Estimated by a model fitted to DFT

Formula  Space group  System  Theory  Result
ferroelectric orthorhombic hafnium oxide  -  Mo atom occupying a Hf lattice site complexed with Cu in an interstitial position  surrogate HSE06  pairing energy (Mo(Hf)^{-1} + Cu(i)^{-1} → (Mo(Hf)-Cu(i))^{-2}, positive = bound) 0.95 eV
wurtzite zinc oxide  -  C atom occupying an O lattice site complexed with a N atom occupying an O lattice site  surrogate HSE06  pairing energy (Fermi level at the conduction band minimum, positive = bound) -0.04 eV
zinc-blende ZnS  F-43m  Cl on S's site next to Ni on Zn's site  surrogate HSE06  pairing energy (Fermi level at the conduction band minimum, positive = bound) 1.38 eV
sinoite (disilicon dinitride oxide)  -  As atom occupying an O lattice site complexed with a Hf atom occupying a Si lattice site  surrogate HSE06  pairing energy (As(O)^{-1} + Hf(Si)^{-1} → (As(O)-Hf(Si))^{-2}, positive = bound) -0.34 eV
tetragonal germanium dioxide  -  Ga atom occupying a Ge lattice site complexed with Mn in an interstitial position  ML-HSE06  pairing energy (Ga(Ge)^{-1} + Mn(i)^{+4} → (Ga(Ge)-Mn(i))^{+3}, positive = bound) 1.97 eV
rutile tin dioxide  P4_2/mnm  Hf atom occupying a Sn lattice site complexed with a N atom occupying an O lattice site  ML-predicted HSE06  pairing energy (neutral defects, positive = bound) -0.2 eV
2H-tungsten disulfide  P6_3/mmc  Lu atom occupying a W lattice site complexed with a Mo atom occupying a W lattice site  ML-HSE06  pairing energy (Lu(W)^{-1} + Mo(W)^{0} → (Lu(W)-Mo(W))^{-1}, positive = bound) -0.15 eV
zinc-blende gallium arsenide  -  Ca atom occupying a Ga lattice site complexed with a Cu atom occupying a Ga lattice site  ML-estimated HSE06  pairing energy (neutral defects, positive = bound) 0.26 eV